film of rhombohedral SnSb₂Te₄ (0001) on Hg₃As₂O₈ (0001) [R3̄m]
functional: ML-r2SCAN+rVV10 with HSE06 band edges
valence offset (film less substrate): 1.78 eV

film of cubic AgSbF₆ (100) on cubic MnS (100)
functional: ML-r2SCAN+rVV10 with HSE06 band edges
valence offset (film less substrate): -2.69 eV

film of monoclinic SrNb₂O₆ (010) on rhombohedral MoS₂ (0001)
functional: ML-r2SCAN+rVV10 with HSE06 band edges
valence offset (film less substrate): -2.00 eV

film of tetragonal CuAlTe₂ (110) on tetragonal ThOTe (001)
functional: ML-r2SCAN+rVV10 with HSE06 band edges
valence offset (film less substrate): 0.25 eV

film of tetragonal AgInS₂ (101) on hexagonal K₃Sb (0001)
functional: ML-r2SCAN+rVV10 with HSE06 band edges
valence offset (film less substrate): -1.21 eV

Pnnm CaCl2(010) on R-3m YOF(0001)
functional: ML-r2SCAN+rVV10 with HSE06 band edges
valence offset (film less substrate): 0.11 eV

film of orthorhombic CaCl₂ (100) on orthorhombic Ba₃GeO (010)
functional: ML-r2SCAN+rVV10 with HSE06 band edges
valence offset (film less substrate): -5.56 eV

film of tetragonal BaSrTi₂O₆ (110) [perovskite (100)] on cubic ZnSe (110)
functional: ML-r2SCAN+rVV10 with HSE06 band edges
valence offset (film less substrate): -1.76 eV

film of monoclinic PaOBr₃ (001) on orthorhombic PbZrO₃ (100)
functional: ML-r2SCAN+rVV10 with HSE06 band edges
valence offset (film less substrate): -1.53 eV

film of hexagonal CdSe (112̄0) on rhombohedral CdCN₂ (011̄2)
functional: ML-r2SCAN+rVV10 with HSE06 band edges
valence offset (film less substrate): 0.05 eV

film of cubic BN (110) on cubic TmNiSb (110)
functional: ML-r2SCAN+rVV10 with HSE06 band edges
remark: 4f levels left out
valence offset (film less substrate): -3.00 eV

film of orthorhombic AlGaN₂ (010) [wurtzite (10-10)] on tetragonal Ca₄Bi₂O (001)
functional: ML-r2SCAN+rVV10 with HSE06 band edges
valence offset (film less substrate): -2.77 eV

film of trigonal MgCl₂ (0001) on tetragonal CuGaSe₂ (101)
functional: ML-r2SCAN+rVV10 with HSE06 band edges
valence offset (film less substrate): -3.46 eV

film of cubic SrF₂ (111) on tetragonal ZnSiAs₂ (100)
functional: ML-r2SCAN+rVV10 with HSE06 band edges
valence offset (film less substrate): -4.80 eV

Fm-3m NaCl(110) on Pnma Sr3GeO(100)
functional: ML-r2SCAN+rVV10 with HSE06 band edges
valence offset (film less substrate): -5.79 eV

film of cubic Ca₃BiN (100) on orthorhombic ZrO₂ (100)
functional: ML-r2SCAN+rVV10 with HSE06 band edges
valence offset (film less substrate): 4.68 eV